| formula | method | result |
|---|---|---|
| F-43m GaP(110) on I-42d CuGaS2(101) | ML-r2SCAN+rVV10 with HSE06 band edges | valence band discontinuity ΔE<sub>v</sub> (positive if higher in GaP) 0.11 eV |
| BaTe(100)/CsS(010) stack | ML-r2SCAN+rVV10 with HSE06 band edges | valence band discontinuity ΔE<sub>v</sub> (positive if higher in BaTe) 0.25 eV |